Estimated by a model fitted to DFT

Crystal  Theory  Remark  Result
film of Ti5Se4 (100) on Nb5Si3 (110)  estimated r2SCAN+rVV10  -  work of separation (WoS) 1.97 J/m²
film of Nb2B3 (010) on Y6WO12 (01-12)  estimated r2SCAN+rVV10  this method failed a lab check: work of separation  work of separation (WoS) 1.74 J/m²
film of V2B3 (111) on hexagonal Co (10-10)  estimated r2SCAN+rVV10  -  work of separation (WoS) 3.9 J/m²
film of BaAu2P4 (001) on t-ZrO2 (100)  estimated r2SCAN+rVV10  -  work of separation (WoS) 1.04 J/m²
W (110) on a rock salt-type SrO (110) substrate  estimated r2SCAN+rVV10  this method failed a lab check: a work of adhesion's change between two substrates  interfacial cleavage energy 1.89 J/m²
film of ZrSiS (001) on Mo5Si3 (100)  estimated r2SCAN+rVV10  -  work of separation (WoS) 2.08 J/m²
film of AuZn (111) on TiIr3 (100)  estimated r2SCAN+rVV10  -  work of separation (WoS) 3.85 J/m²
film of Ca2Ge (100) on SrMg2Bi2 (10-11)  estimated r2SCAN+rVV10  -  work of separation (WoS) 0.94 J/m²